Estimated by a model fitted to DFT

| formula | symmetry | system | theory | result |
|---|---|---|---|---|
| alpha-Al2O3 | R-3c | La on Al's site next to Re on Al's site | ML-HSE06 | binding energy of the complex (La_Al⁰ + Re_Al⁰ -> (La_Al–Re_Al)⁰, positive if bound) 0.33 eV |
| quartz (SiO2) | P3221 | Y_Si-Cu_i complex | ML-predicted HSE06 | binding energy of the complex (EF = Ev + Eg/2, positive if bound) 1.65 eV |
| alpha-quartz GeO2 | - | C_O-Cl_i complex | ML-estimated HSE06 | binding energy of the complex (C_O⁰ + Cl_i⁻ -> (C_O–Cl_i)⁻, positive if bound) 1.81 eV |
| InGaZnO4 | P2/m | Li_Ga-Mg_In complex, chemically ordered alloy | surrogate HSE06 | binding energy of the complex (Li_Ga²⁻ + Mg_In⁻ -> (Li_Ga–Mg_In)³⁻, positive if bound) -0.7 eV |
| β-Ga2O3 | C2/m | Al on Ga's site next to interstitial Cu | estimated HSE06 | binding energy of the complex (Al_Ga⁰ + Cu_i⁻ -> (Al_Ga–Cu_i)⁻, positive if bound) 0.12 eV |
| ZnO (zinc oxide) | - | complex formed by a tin atom occupying a zinc lattice site and a potassium atom occupying a zinc lattice site | surrogate HSE06 | binding energy of the complex (K_Zn⁻ + Sn_Zn²⁺ -> (K_Zn–Sn_Zn)⁺, positive if bound) 1 eV |
| 2H-WSe2 | - | Si_W-Si_W complex | ML-estimated HSE06 | binding energy of the complex (Si_W⁻ + Si_W⁻ -> (Si_W–Si_W)²⁻, positive if bound) 0.12 eV |
| monoclinic ZrO2 | P21/c | Ga_Zr-Sn_Zr complex | surrogate HSE06 | binding energy of the complex (neutral pair from neutral constituents, positive if bound) 0.19 eV |
| monoclinic HfO2 | P21/c | Nb on Hf's site next to interstitial F | ML-estimated HSE06 | binding energy of the complex (neutral pair from neutral constituents, positive if bound) 2.83 eV |
| 4H-SiC | P63mc | N_C-Pd_C complex | ML-predicted HSE06 | binding energy of the complex (N_C⁺ + Pd_C⁰ -> (N_C–Pd_C)⁺, positive if bound) 0.33 eV |
| wurtzite AlN | P63mc | Si-on-Al substitution adjacent to the vanadium interstitial | ML-estimated HSE06 | binding energy of the complex (n-type limit, EF = Ec, positive if bound) 1.63 eV |
| zinc-blende InP | F-43m | Cr_i-P_i complex | estimated HSE06 | binding energy of the complex (Cr_i⁺ + P_i⁰ -> (Cr_i–P_i)⁺, positive if bound) 1.19 eV |
| c-BN | - | In_B-Cr_i complex | ML-predicted HSE06 | binding energy of the complex (p-type limit, EF = Ev, positive if bound) 0.17 eV |
| ordered Hf0.5Zr0.5O2 | Pc | K_Zr-La_Zr complex, chemically ordered alloy | ML-HSE06 | binding energy of the complex (n-type limit, EF = Ec, positive if bound) -0.28 eV |
| wurtzite BeO | - | Si_Be-Y_Be complex | ML-HSE06 | binding energy of the complex (Si_Be²⁺ + Y_Be⁺ -> (Si_Be–Y_Be)³⁺, positive if bound) -1.26 eV |
| diamond cubic Si | Fd-3m | Cl on Si's site next to Zn on Si's site | ML-estimated HSE06 | binding energy of the complex (neutral pair from neutral constituents, positive if bound) 3.49 eV |
| zinc-blende ZnS | F-43m | Te on S's site next to a vacancy of Zn | estimated HSE06 | binding energy of the complex (Te_S⁰ + Va_Zn²⁻ -> (Te_S–Va_Zn)²⁻, positive if bound) 0.62 eV |
| wurtzite GaN | P63mc | Mg_Ga-Sb_Ga complex | ML-predicted HSE06 | binding energy of the complex (Mg_Ga⁻ + Sb_Ga²⁺ -> (Mg_Ga–Sb_Ga)⁺, positive if bound) 0.9 eV |
| zinc-blende Si0.5Ge0.5 | - | Va_Si-Cr_i complex, chemically ordered alloy | ML-estimated HSE06 | binding energy of the complex (neutral pair from neutral constituents, positive if bound) 2.5 eV |
| zinc-blende GaAs | F-43m | Hf_Ga-S_As complex | estimated HSE06 | binding energy of the complex (Hf_Ga⁺ + S_As⁺ -> (Hf_Ga–S_As)²⁺, positive if bound) -0.32 eV |
| cubic Y2O3 | Ia-3 | Si on Y's site next to interstitial Na | ML-HSE06 | binding energy of the complex (Si_Y²⁻ + Na_i⁻ -> (Si_Y–Na_i)³⁻, positive if bound) 1.42 eV |
| CuAu-I ordered InGaAs2 | P-4m2 | Fe on In's site next to Mg on Ga's site, an ordered alloy | estimated HSE06 | binding energy of the complex (Fe_In⁰ + Mg_Ga⁻ -> (Fe_In–Mg_Ga)⁻, positive if bound) 0.06 eV |
| hexagonal La2O3 | P-3m1 | F on O's site next to interstitial Li | estimated HSE06 | binding energy of the complex (F_O⁻ + Li_i⁺ -> (F_O–Li_i)⁰, positive if bound) 0.43 eV |
| bixbyite In2O3 | - | Li_In-F_i complex | estimated HSE06 | binding energy of the complex (Li_In⁻ + F_i⁻ -> (Li_In–F_i)²⁻, positive if bound) 0.4 eV |